{"formula": "tetragonal Ga3 Pt4 Sr2 Zn1", "sg": "P-4m2", "xc": "ML-r2SCAN", "spectral width of the indefinite-permittivity range [eV]": 0.00}
{"formula": "trigonal Mg1 O2 Zn1", "sg": "P3m1", "xc": "ML-r2SCAN", "mean polar LO phonon energy [meV]": 77}
{"formula": "triclinic N10 Sc5 Ta3 Zr1", "sg": "P-1", "xc": "ML-r2SCAN", "E_coh [eV/atom]": 7.0}
{"formula": "KNa3Ca2Hf2H16", "sg": "I-4", "xc": "ML-r2SCAN shifted to the HSE06 gap", "threshold energy for direct absorption of 10 per micrometer [eV]": 4.8}
{"formula": "rhombohedral Bi1 S3 Sc1", "sg": "R3m", "case": "tin-for-scandium substitution", "xc": "ML-HSE06", "remark": "further charges may be stable", "transition level ε(0/-1) measured down from the CBM [eV]": 0.7}
{"formula": "triclinic C16H14CoP4O2S2", "sg": "P-1", "xc": "ML-r2SCAN+rVV10", "largest spin magnetic moment in an atom-centered sphere [μ_B]": 1.8}
{"formula": "tetragonal Y9 Zn2 Zr1", "sg": "P4/mmm", "xc": "ML-r2SCAN", "solar absorptance of an opaque sample [%]": 40}
{"formula": "monoclinic Ag1 La2 Ru1", "sg": "P2/m", "xc": "ML-r2SCAN", "volume-normalised absorption cross-section of a small spherical particle in water over 400–700 nm [μm²/μm³]": 15}
{"formula": "Mg2Ag2Ga", "sg": "Cmc21", "xc": "ML-r2SCAN", "universal anisotropy index (5G_V/GR + KV/KR − 6)": 0.9}
{"formula": "CdMn5Br12", "sg": "C2/m", "xc": "ML-r2SCAN+U+rVV10", "DOS effective mass md* of the conduction band [m_0]": 1.9}
{"formula": "tetragonal Ir1 Sc1 Si3", "sg": "I4mm", "xc": "ML-r2SCAN", "elastic stiffness constant C12 [GPa]": 97}
{"formula": "triclinic C20H19ClN2O", "sg": "P1", "xc": "ML-r2SCAN+rVV10", "V/N [Å3/atom]": 9.4}
{"formula": "In0.8125Ga0.1875P/AlAs0.375P0.625, (001) orientation, at the in-plane lattice constant of GaAs", "xc": "ML-HSE06+SOC", "estimated Eg(first layer) [eV]": 1.6}
{"formula": "hexagonal Co2 In4 La3", "sg": "P-6", "xc": "ML-r2SCAN", "E_coh [eV/atom]": 3.8}
{"formula": "rhombohedral C1 S2 Sc2", "sg": "R-3m", "xc": "ML-r2SCAN", "average interband ε₂ between 800 and 2500 nm": 5}
{"formula": "I4/mmm TiAl3(001) on P4mm BaTiO3(100)", "xc": "ML-r2SCAN+rVV10", "minimum distance across the interface d_min [Å]": 1.9}
{"formula": "orthorhombic Ba3 S3 Se1 Sr1", "sg": "Pnma", "xc": "ML-r2SCAN+rVV10", "vibrational free energy at 50 K [meV per atom]": 23}
{"formula": "rhombohedral Fe1 Mg2 O6 U1", "sg": "R3", "xc": "ML-r2SCAN+U", "Debye temperature from the mean phonon frequency [K]": 661}
{"formula": "hexagonal Cs1 O13 V5 W1", "sg": "P6_322", "xc": "ML-r2SCAN", "lateral contraction ratio ν": 0.29}
{"formula": "cubic Be2 Ni1 V1", "sg": "Fm-3m", "xc": "ML-r2SCAN", "visible light transmittance of a 10 nm film [%]": 21}
{"formula": "triclinic Br9 Cs1 K1 Sn2 Tl1", "sg": "P-1", "xc": "ML-r2SCAN+rVV10 shifted to the HSE06 gap", "ideal solar cell efficiency for a 0.5 μm thick absorber with direct absorption only [%]": 13}
{"formula": "tetragonal Ge4 Pt1", "sg": "P4/nbm", "xc": "ML-r2SCAN", "lowest Drude plasma frequency [eV]": 4.9}
{"formula": "orthorhombic Al4 As7 In4 Sb1", "sg": "P222_1", "case": "bromine in an interstitial position", "xc": "ML-r2SCAN+rVV10, against HSE06's band edges", "depth ΔE of the deepest defect level from the closer of Ec and Ev [eV]": 0.44}
{"formula": "orthorhombic Ca2 In1 Sc1 Te5", "sg": "Cmc2_1", "xc": "ML-r2SCAN+SOC", "valence-band spin splitting Δv [meV]": 0.2}
{"formula": "tetragonal Ge16 Na16 Ni3 Pd9 Ru4", "sg": "I-4", "xc": "ML-r2SCAN", "E-modulus [GPa]": 73}
{"formula": "tetragonal Ba4 O5 Sn1", "sg": "I4", "case": "neutral oxygen vacancy", "xc": "ML-r2SCAN", "ΔM_tot per vacancy [μ_B]": 0.00}
{"formula": "YInWO6", "sg": "P-31c", "xc": "ML-r2SCAN", "electron eff. mass (ab plane) [m_0]": 0.9}
{"formula": "monoclinic F12 Mo1 Ni2 Sn1", "sg": "C2/m", "xc": "ML-r2SCAN+U", "maximum phonon frequency [cm⁻¹]": 679}
{"formula": "tetragonal Al1 O6 Pt1 Ta1", "sg": "P4_2nm", "xc": "ML-HSE06", "αe [Å³ per formula unit]": 13}
{"formula": "Ag2MnGeTe2S2", "sg": "C2", "xc": "ML-r2SCAN", "Debye temperature from the mean phonon frequency [K]": 279}
{"formula": "orthorhombic Br1 Mn1 Sb1 Te2", "sg": "Pnma", "xc": "ML-r2SCAN+rVV10 and PBEsol+U", "ΣI_IR [km/mol]": 1327}
{"formula": "triclinic C4H6TlN3O3Se", "sg": "P-1", "xc": "ML-r2SCAN+rVV10", "estimated derivative of the smallest direct gap with respect to ln V [eV]": 1.3}